| Compound | Symmetry | Case | Method | Remark | Result |
|---|---|---|---|---|---|
| HfRu (110) [Pm-3m] on top of Rb2Te (111) [Fm-3m] | - | - | ML-r2SCAN+rVV10 | - | interface dipole Δ 3.37 eV |
| orthorhombic YNbO4 (yttrium orthoniobate) | Cccm, #66 | - | ML-r2SCAN shifted to the HSE06 gap | - | estimated onset energy in excess of the band gap Eg 0.436 eV |
| tetragonal AuTiZn5 | P4/mmm, #123 | - | ML-r2SCAN | - | imaginary part of the interband dielectric function at 0.75 eV 32.7 |
| monoclinic CoSc5Se5 | C2/m, #12 | - | ML-r2SCAN | - | smallest principal plasma frequency 0.77 eV |
| tetragonal CdF29Na6Pr7 | P4_2/nmc, #137 | - | ML-HSE06 | 4f levels left out | estimated band-gap energy (incl. SOC) 8.07 eV |
| orthorhombic Re5Sc3W | Imma, #74 | - | ML-r2SCAN | - | asymptotic Curie temperature 59 K |
| monoclinic KOH (caustic potash) | P2_1/c, #14 | - | ML-r2SCAN | - | phonon contribution to the static permittivity 5.2 |
| cubic H6Na2Pd | Fm-3m, #225 | - | ML-r2SCAN | - | inverse volume compressibility 25 GPa |
| hexagonal SiSn3Zr5 | P6_3/mcm, #193 | - | ML-r2SCAN | - | imaginary part of the interband dielectric function at 2 eV 20.0 |
| C14H22F4N4 | P-1 | - | ML-r2SCAN + spin-orbit coupling | - | bandgap (r2SCAN, SOC included) 4.11 eV |
| La4RhTe2Se | P2/m | - | ML-r2SCAN+rVV10 | - | imaginary part of the interband dielectric function at 2 eV 4.81 |
| orthorhombic Au4K2MgS4 | Ibam, #72 | - | ML-r2SCAN | - | real part of the refractive index 2.27 |
| monoclinic Bi4Ge2Mg3TaTe12 | P2_1, #4 | - | ML-r2SCAN+rVV10 | - | phonon contribution to the Helmholtz free energy (T = 100 K) 10.3 meV/atom |
| rhombohedral K3O3SV | R3c, #161 | - | ML-r2SCAN+rVV10 shifted to the HSE06 gap | - | α_dir(589 nm) 0.0 per μm |
| C2H6CdO6 | P21/c | - | ML-r2SCANh | - | cell volume per atom 9.84 A^3/atom |
| monoclinic Gd3LuS6 | P2_1/m, #11 | - | ML-r2SCAN | - | R (below Eg) 0.195 |
| orthorhombic Be8SnTe10 | P222_1, #17 | - | ML-r2SCAN+rVV10 | - | constant-volume specific heat (Cv, 298 K) 0.276 J g⁻¹ K⁻¹ |
| cubic Ba2GaSb6 | Fm-3m, #225 | - | ML-r2SCAN | - | atomization energy per atom with SOC 2.99 eV per atom |
| cubic Sc2Si2O7 (scandium pyrosilicate) | Fd-3m, #227 | point defect Nb_Si | ML-r2SCAN, against HSE06's band edges | - | depth of the defect's deepest level from the nearer band edge 1.84 eV |
| trigonal NiPo2 | P-3m1, #164 | - | ML-r2SCAN+rVV10 | - | mass per unit volume 10.6 g/cm3 |
| Y3Zn9Rh2F4 | P-31m | - | ML-PBEsol | - | Fermi-level density of states 0.316 per eV per atom |
| rhombohedral In2MgRh4Sc | R-3m, #166 | - | ML-r2SCAN | - | lowest unscreened intraband plasma energy over electric-field directions 3.86 eV |
| rhombohedral Ni3S9Sc | R-3, #148 | - | ML-r2SCAN | - | phonon contribution to the Helmholtz free energy (T = 50 K) 43.9 meV/atom |
| P-3m1 MgBr2(0001) on R-3c RhF3(01-12) | - | - | ML-r2SCAN+rVV10 with HSE06 band edges | - | conduction band offset (MgBr2 relative to RhF3) 2.65 eV |